| Crystal | Functional | Remark | Result |
|---|---|---|---|
| silicon triboride (110)/copper indium sulfide (101) heterojunction | ML-r2SCAN+rVV10 with HSE06 band edges | - | VBO (SiB$_3$ relative to CuInS$_2$) -0.3 eV |
| gadolinium stannate (110)/bismuth oxytelluride (101) heterojunction | ML-r2SCAN+rVV10 with HSE06 band edges | 4f levels left out | VBO (Gd$_2$Sn$_2$O$_7$ relative to Bi$_2$O$_2$Te) -2.8 eV |
| zinc tungstate (110)/tetragonal barium titanate (100) heterojunction | ML-r2SCAN+rVV10 with HSE06 band edges | - | VBO (ZnWO$_4$ relative to BaTiO$_3$) -1.0 eV |
| SrMg$_2$N$_2$(0001)/molybdenum trioxide (100) heterojunction | ML-r2SCAN+rVV10 with HSE06 band edges | - | VBO (SrMg$_2$N$_2$ relative to MoO$_3$) 2.4 eV |
| niobium iron antimonide (100)/disilicon dinitride oxide (110) heterojunction, lattice match 3 | ML-r2SCAN+rVV10 with HSE06 band edges | - | VBO (NbFeSb relative to Si$_2$N$_2$O) 2.1 eV |
| Fm-3m TbN(100) on P42/mnm MgF2(101) | ML-r2SCAN+rVV10 with HSE06 band edges | 4f levels left out | VBO (TbN relative to MgF$_2$) 6.3 eV |
| magnesium bismuthate (100)/CuRhO$_2$(01$\bar{1}$2) heterojunction | ML-r2SCAN+rVV10 with HSE06 band edges | - | VBO (Bi$_2$MgO$_6$ relative to CuRhO$_2$) -1.0 eV |
| magnesium sulfide (100)/yttrium fluoride (010) heterojunction, lattice match 2 | ML-r2SCAN+rVV10 with HSE06 band edges | - | VBO (MgS relative to YF$_3$) 5.2 eV |
| Pm-3m Rb3AuO(110) on P21/c As2S3(010) | ML-r2SCAN+rVV10 with HSE06 band edges | - | VBO (Rb$_3$AuO relative to As$_2$S$_3$) 1.6 eV |
| BaMg$_2$Sb$_2$(0001)/barium zinc oxysulfide (010) heterojunction | ML-r2SCAN+rVV10 with HSE06 band edges | - | VBO (BaMg$_2$Sb$_2$ relative to BaZnOS) 2.3 eV |
| manganese dioxide (100)/silver aluminum telluride (110) heterojunction | ML-r2SCAN+rVV10 with HSE06 band edges | - | VBO (MnO$_2$ relative to AgAlTe$_2$) -1.3 eV |
| R-3m KDyS2(0001) on P42/mnm MgF2(110) | ML-r2SCAN+rVV10 with HSE06 band edges | 4f levels left out | VBO (KDyS$_2$ relative to MgF$_2$) 7.0 eV |
| copper zinc germanium sulfide (001)/iron diphosphide (001) heterojunction, lattice match 2 | ML-r2SCAN+rVV10 with HSE06 band edges | - | VBO (Cu$_2$ZnGeS$_4$ relative to FeP$_2$) -0.2 eV |
| Fm-3m Li2S(111) on Ia-3 Dy2O3(110) | ML-r2SCAN+rVV10 with HSE06 band edges | 4f levels left out | VBO (Li$_2$S relative to Dy$_2$O$_3$) 1.1 eV |
| bismuth oxyfluoride (001)/brucite-type ZnO$_2$H$_2$(0001) heterojunction | ML-r2SCAN+rVV10 with HSE06 band edges | - | VBO (BiOF relative to ZnO$_2$H$_2$) -1.4 eV |
| strontium sulfide (100)/bismuth dioxide (100) heterojunction | ML-r2SCAN+rVV10 with HSE06 band edges | - | VBO (SrS relative to BiO$_2$) 1.3 eV |